ML-r2SCAN gives Mg2ZnFeNi5 (01-18) [R-3m, rhombohedral] a workfunction of 4.2 eV. ML-r2SCAN with HSE06 band edges predicts that N on O's site in Na14Cd2O9 [P-3] (remark: further charges may be stable) has an acceptor ionization energy (0/-1) of 2.6 eV. ML-DD-RSH-CAM gives Mg replacing Li in Li8N2Te [I4_1md, tetragonal] (remark: further charges may be stable) a donor level (+1/0) above Ev of 3.5 eV. ML-r2SCAN+rVV10 predicts that the (010) surface of Sr3Fe2O7 [Pmc21] has a workfunction of 3.9 eV. ML-r2SCAN predicts that Mg3Zn3Au2N6 [Cmcm, orthorhombic] (for T = 300 K) has a phonon thermal conductivity of the isotopically pure crystal of 5 W/(m K). ML-r2SCAN+rVV10 predicts that P4/mmm TiAl(110) on Pnma SrCO3(001) (remark: this method failed a lab check) has an ideal work of separation of 0.7 J/m^2. ML-r2SCAN+rVV10 with HSE06 band edges gives RuAl(110) on Sn-ended CaSnO3(010) (orthorhombic perovskite structure) an n-type Schottky barrier of 1.1 eV. ML-r2SCAN gives NiV on amorphous HfO2 (remark: a learned potential made the glass) a W_sep (unrelaxed) of 2.8 J/m^2. ML-r2SCAN+rVV10 with HSE06 band edges predicts that the interface between Sn (100) and corundum-structured In2O3 (0001) has an n-type Schottky barrier of -0.5 eV. ML-r2SCAN with HSE06's shift gives a-Bi–B–O (27.6 at.% Bi, 12.4 at.% B and 60 at.% O) (remark: a learned potential made the glass; this method failed a lab check) a predicted Tauc optical gap of 3.5 eV. ML-r2SCAN+U+rVV10 predicts that AgMnO2 (010) [Cmce, orthorhombic] has a surface energy γ of 0.9 J/m^2. ML-r2SCAN predicts that the (21-30) surface of HfTi2Fe5 [P63mc] has a surface energy γ of 2.6 J/m^2. ML-r2SCAN gives BaSn2Bi2 (10-11) [R-3m, rhombohedral] a workfunction of 3.7 eV. ML-r2SCAN predicts that Ti3Pt2Zn (10-13) [P-3m1, trigonal] has a workfunction of 4.0 eV. ML-HSE06 gives the (100) face of K2VO2(PO4) [P2_1/c, monoclinic] (from the bulk band edges) an ionization energy of 7.1 eV. ML-HSE06 predicts that a Se self-interstitial in Li3VSe4 [I-42m, tetragonal] (remark: further charges may be stable) has a donor level (+1/0) above Ev of 0.4 eV.